compound; symmetry; system; theory; remark; result
monoclinic C5H3BrO2; No. 14; -; ML-HSE06 hybrid DFT; -; predicted electronic band gap 3.62 eV
rhombohedral RhZnAgO3; No. 160; -; ML-HSE06 hybrid DFT; -; predicted electronic band gap 2.14 eV
film of A15 Nb3Au(110) on orthorhombic Zn2SnO4(001) [spinel (100)]; -; -; ML-r2SCAN+rVV10 with HSE06 band edges; this method failed a lab check; ΦBn -0.12 eV
cubic RuWNbTa; No. 216; (110) facet; ML-r2SCAN meta-GGA; -; surface energy 2.99 J/m^2
monoclinic SnNiSr; No. 14; (100) facet; ML-r2SCAN meta-GGA; -; work function φ 2.87 eV
orthorhombic CuYSrTeS2; No. 63; Sr–Cu exchange defect, charge: 0; ML-r2SCAN+rVV10; -; total energy change on exchanging the positions of two nearby atoms 4.09 eV
monoclinic Pt2Bi2Hg2SeS7; No. 11; -; ML-r2SCAN meta-GGA; -; high-frequency dielectric constant 12.4
monoclinic Na3PO4 (tribasic sodium phosphate); No. 15; (11-1) facet, from the bulk band edges; ML-r2SCAN meta-GGA; -; VBM depth below vacuum 5.09 eV
hexagonal Zn3Ag; No. 187; -; ML-r2SCAN meta-GGA; -; intrinsic resistivity at 300 K 6.0 uOhm cm
Hg0.3125Cd0.25Mg0.4375S0.6875Se0.3125/GaP0.125Sb0.875 on InP(001); -; -; ML-HSE06 with spin–orbit coupling; this method failed a lab check; CBO (second layer relative to the first layer) 0.70 eV
monoclinic PdFe4Ni5; No. 12; -; ML-r2SCAN, quasi-harmonic to first order; -; r²SCAN orientation-averaged coefficient of linear thermal expansion at room temperature 11.8 ppm/K
orthorhombic V2PaTlS8; No. 62; -; ML-r2SCAN meta-GGA; -; me* 6.2 m_0
Sr9FeO10; C2/m; -; ML-r2SCAN+U; -; predicted electronic band gap 2.65 eV
Ir(001) in contact with YAlO3(010) (orthorhombic perovskite type); -; -; ML-r2SCAN+rVV10 with HSE06 band edges; -; ΦBn 4.30 eV
tetragonal Pd5YSi; No. 123; (112) facet; ML-RPBE; -; E_ads(O) from RPBE 0.04 eV
La2IrGe3; P3m1; -; ML-r2SCAN meta-GGA; -; plasma energy ħω_p 2.95 eV